- Ga0.75In0.25As/AlAs heterojunction, coherently strained to (001)-oriented InP: ML-HSE06+SOC (remark: this method failed a lab check) band offset VBM(In0.25Ga0.75As) − VBM(AlAs) 0.49 eV
- V-terminated V3Si(111) covered by Re(0001): ML-r2SCAN+rVV10 (remark: this method failed a lab check) W_sep 4.77 J m-2
- amorphous In48Sn36Co12Ga4 oxide: ML-r2SCAN with HSE06's shift (remark: a learned potential made the glass; this method failed a lab check) predicted E_Tauc 2.26 eV
- Sr2AlGeP (P21/m), Al vacancy, in the growth that favours it most: ML-r2SCAN+rVV10 with HSE06 band edges (remark: further charges may be stable) formation energy (E_F = E_g/2) 1.32 eV
- (021)-oriented Ga3Al6Sb5As4 surface (C2, No. 5): ML-r2SCAN+rVV10 IP 5.17 eV
- Ga0.3125In0.6875As/Zn0.6875Hg0.3125Se heterojunction, coherently strained to (001)-oriented GaSb: ML-HSE06+SOC (remark: this method failed a lab check) band offset VBM(In0.6875Ga0.3125As) − VBM(Hg0.3125Zn0.6875Se) 0.42 eV
- Na2BeSnSe4 (I-42m), (001) surface: ML-r2SCAN meta-GGA IP 4.29 eV
- CoAl(110) on YTaO4(010) (M′-fergusonite structure): ML-r2SCAN+rVV10 with HSE06 band edges n-type Schottky barrier 1.10 eV